Machine-learned estimates follow: all values approximate what the named method would give, and none is a calculation or measurement. Some random noise has been added.

Entry for a complex of S on the Se sublattice and an interstitial Cu atom at nearest-neighbour separation in zinc-blende ZnSe: ML-estimated HSE06 pair binding energy (neutral charge states, negative if unbound) = 0.33 eV.
Estimated pair binding energy (neutral charge states, negative if unbound) for a pair of adjacent defects in SrTiO3 comprising a vacant Sr site and substitutional H on the O site (ML-estimated HSE06): 0.9 eV.
The predicted complex binding energy (sum of the two neutral formation energies minus that of the neutral pair) for a defect pair in SiGe (F-43m) with the Ni_Si substitutional defect next to a vacant Ge site, using ML-estimated HSE06, is about 1.4 eV.
The ML-estimated r2SCAN functional places the dopant segregation energy for As on the Si sublattice located at the Si(111)/CaGe2 boundary (remark: an idealized interface) at -1.0 eV.
Applied to W(110) on CaF2(111) (fluorite structure) with O at an areal density of 6.6 nm^-2 trapped beneath the film (remark: this method failed a lab check: a work of adhesion's change between two substrates), ML-estimated r2SCAN+rVV10 gives the work of separation (relaxed, with the impurity staying on whichever surface gives the lower energy) as 0.6 J/m2.
Going by ML-estimated HSE06, the pair binding energy (neutral charge states, negative if unbound) for a single Ag atom replacing Al directly beside the La monovacancy in rhombohedral LaAlO3 should be about 0.0 eV.
With ML-estimated r2SCAN, the relaxed adhesion energy (work per area to split the interface, minimized over which surface keeps the impurity) for HfO2(-111) (baddeleyite structure) covered first with an amount of S equivalent to 1/2 ML and then with W(110) (remark: not checked against measurements) is 0.1 J/m2.
The film-substrate work of separation (including relaxation, with the impurity remaining on the surface where it is more stable) for the Sb(0001)-on-C-ended W2C(110) (ζ-Fe2N structure) interface carrying F impurities at 5.0e14 cm⁻² (remark: this method has passed no lab check, and failed one on pairs that react), according to ML-estimated r2SCAN+rVV10, is 0.44 J/m².
For In(101) on VN(001) (rock salt structure) with N at 9.0 atoms per nm² trapped beneath the film (remark: not checked against measurements), ML-estimated r2SCAN gives the relaxed adhesion energy (work per area to split the interface, minimized over which surface keeps the impurity) as 0.77 J/m2.
The ML-estimated HSE06 data give the interstitial-to-cluster binding energy for the defect in silicon made by adding an interstitial Li atom to the vacancy-centred As2V cluster (remark: all defects neutral) as about 1.7 eV.
